Estimates for ideal, clean interfaces

Calculations on Fm-3m NbC(100) on I4/mmm Ca2ZnN2(001) with estimated r2SCAN+rVV10 (remark: this method failed a lab check: work of separation) yield a work of separation of 1.02 J/m².
Calculations on the molybdenum phosphide (10-10) [P-6m2]/osmium(10-11) [P6_3/mmc] interface with estimated r2SCAN+rVV10 yield a work of separation of 4.56 J/m².
Calculations on the ditungsten carbide (101) [Pbcn]/PrMg2(111) [Fd-3m] interface with estimated r2SCAN+rVV10 yield a work of separation of 3.51 J/m².
Calculations on Fm-3m Rb2O(111) on Fm-3m Cs2SnCl6(111) with estimated r2SCAN+rVV10 yield a work of separation of 0.43 J/m².
With estimated r2SCAN+rVV10, we obtain for the NbRu(111) [P4/mmm]/Ni3Sn4(001) [C2/m] interface a work of separation of 3.47 J/m².
With estimated r2SCAN+rVV10, we obtain for aluminum(001) on top of orthorhombic perovskite-structured calcium zirconate (001) (remark: this method failed a lab check: a work of adhesion's change between two substrates) a work of separation of 1.37 J/m².
Calculations on the barium bromide (001) [Pnma]/aluminum fluoride (10-11) [R-3c] interface with estimated r2SCAN+rVV10 yield a work of separation of 0.52 J/m².
Calculations on the hafnium digermanide (021) [Cmcm]/tungsten(110) [Im-3m] interface with estimated r2SCAN+rVV10 yield a work of separation of 3.85 J/m².
Calculations on the germanium(111) [Fd-3m]/cesium oxide (0001) [R-3m] interface with estimated r2SCAN+rVV10 yield a work of separation of 0.65 J/m².
With estimated r2SCAN+rVV10, we obtain for the CoGa3(001) [P4_2/mnm]/YGe3(010) [Cmcm] interface a work of separation of 2.47 J/m².
With estimated r2SCAN+rVV10, we obtain for Imm2 Cu2SnTe3(010) on Pnnm PtGe2(101) a work of separation of 0.92 J/m².
Calculations on P4/mmm CoPt(100) on Im-3m Mo(110) with estimated r2SCAN+rVV10 yield a work of separation of 4.88 J/m².
Calculations on cerium(111) on top of rock salt-structured vanadium nitride (110) with estimated r2SCAN+rVV10 (remark: this method has passed no lab check, and failed one on pairs that react) yield a work of separation of 3.81 J/m².
With estimated r2SCAN+rVV10, we obtain for P63mc BeO(0001)A on R-3m Ba2PCl(01-12) a work of separation of 0.69 J/m².
Calculations on the divanadium carbide (110) [Pbcn]/lithium triborate (100) [Pna2_1] interface with estimated r2SCAN+rVV10 (remark: this method failed a lab check: work of separation) yield a work of separation of 1.71 J/m².
With estimated r2SCAN+rVV10, we obtain for platinum(001) on top of rock salt-structured niobium nitride (001) (remark: this method has passed no lab check, and failed one on pairs that react) a work of separation of 3.69 J/m².
Calculations on magnesium(0001) on top of MnP-structured palladium monosilicide (011) with estimated r2SCAN+rVV10 (remark: this method has passed no lab check, and failed one on pairs that react) yield a work of separation of 1.99 J/m².
With estimated r2SCAN+rVV10, we obtain for Pm-3m MgAg(110) on Pnma TiSi(001) a work of separation of 1.9 J/m².
Calculations on the Nb4AlC3(0001) [P6_3/mmc]/hafnium oxide (111) [Fm-3m] interface with estimated r2SCAN+rVV10 (remark: this method failed a lab check: work of separation) yield a work of separation of 1.86 J/m².
Calculations on the magnesium(0001) [P6_3/mmc]/potassium fluoride (100) [Fm-3m] interface with estimated r2SCAN+rVV10 (remark: this method failed a lab check: work of separation) yield a work of separation of 0.28 J/m².
With estimated r2SCAN+rVV10, we obtain for the titanium diboride (10-11) [P6/mmm]/BaMoO3(100) [Pm-3m] interface a work of separation of 2.87 J/m².
With estimated r2SCAN+rVV10, we obtain for nickel(001) on top of carbon(110) (diamond type) (remark: this method failed its lab check) a work of separation of 4.67 J/m².
Calculations on the YGe(010) [Cmcm]/Ta5B6(010) [Cmmm] interface with estimated r2SCAN+rVV10 yield a work of separation of 3.49 J/m².
Calculations on Ca(001) on WO2(100) (tugarinovite structure) with estimated r2SCAN+rVV10 (remark: this method has passed no lab check, and failed one on pairs that react) yield a work of separation of 2.15 J/m².
Calculations on the Na2PtO2(010) [Immm]/manganese(II) fluoride (101) [P4_2/mnm] interface with estimated r2SCAN+rVV10 yield a work of separation of 0.96 J/m².
With estimated r2SCAN+rVV10, we obtain for the ruthenium aluminide (100) [Pm-3m]/Ti5Si4(101) [P4_12_12] interface a work of separation of 6.08 J/m².
With estimated r2SCAN+rVV10, we obtain for the tantalum disilicide (10-10) [P6_422]/MgSe2(100) [Pa-3] interface (remark: this method failed a lab check: work of separation) a work of separation of 1.87 J/m².
With estimated r2SCAN+rVV10, we obtain for the titanium disilicide (111) [Fddd]/protactinium(101) [I4/mmm] interface a work of separation of 3.5 J/m².
Calculations on the aluminum tetraoxycarbide (110) [Cmc2_1]/calcium iodide (0001) [P-3m1] interface with estimated r2SCAN+rVV10 yield a work of separation of 0.17 J/m².
With estimated r2SCAN+rVV10, we obtain for the CoPt(101) [P4/mmm]/tantalum nitride (10-11) [P-6m2] interface a work of separation of 4.41 J/m².
With estimated r2SCAN+rVV10, we obtain for I4/mcm Fe2B(101) on I4/mmm Ba2ZrS4(001) (remark: this method failed a lab check: work of separation) a work of separation of 0.92 J/m².
With estimated r2SCAN+rVV10, we obtain for Cmcm TaB(001) on I41/amd Sn(101) a work of separation of 2.74 J/m².